| compound | symmetry | theory | elastic constant (C11) [GPa] |
|---|---|---|---|
| Ba1 Cu1 Ni1 Zn1 | No. 160 | ML-r2SCAN | 120 |
| BaAl2Te4 | Cccm | ML-r²SCAN+rVV10 | 58 |
| LiY3PdO3 | P4/mmm | ML-r2SCAN | 203 |
| Ir1 Si3 Yb1 | No. 107 | ML-r2SCAN | 194 |
| Co2 Hf1 Sn2 Ta1 | No. 31 | ML-r2SCAN | 258 |
| Ag1 In2 P1 Te2 | No. 60 | ML-r²SCAN+rVV10 | 71 |
| Ca4 Fe1 Mo2 | No. 12 | ML-r2SCAN | 65 |
| C5 Nb2 Ta4 | No. 12 | ML-r2SCAN | 515 |
| YZrIn7Ir3Pt | C2 | ML-r2SCAN | 168 |
| CsLiNpTe3 | Cmcm | ML-r2SCAN | 45 |
| Co2 Ti5 | No. 72 | ML-r2SCAN | 218 |
| Au1 Ca3 Hf1 Pd2 Zn6 | No. 12 | ML-r2SCAN | 99 |
| Ca1 Nd1 Ni6 | No. 123 | ML-r2SCAN | 174 |
| Ag1 Al4 Mg5 | No. 123 | ML-r2SCAN | 75 |
| In5 Mg1 Zr4 | No. 123 | ML-r2SCAN | 152 |
| La5 Pt1 Te4 | No. 139 | ML-r²SCAN+rVV10 | 94 |
| LiUAg5S2Cl13 | Pmma | ML-r²SCAN+rVV10 | 37 |
| Ca2 Ge4 Ni3 Pd1 | No. 115 | ML-r2SCAN | 169 |
| Tl2Zr3OF12 | R-3m | ML-r2SCAN | 123 |
| Ir1 Mn1 Se1 | No. 14 | ML-r2SCAN | 158 |
| H1 Ni1 O10 P3 Rb1 | No. 2 | ML-r²SCAN+U | 88 |
| C1 Ga1 N1 Si1 | No. 26 | ML-r2SCAN | 466 |
| Y2NiPt3Ga4 | P-4m2 | ML-r2SCAN | 155 |
| La3 Mn1 Si5 | No. 190 | ML-r2SCAN | 149 |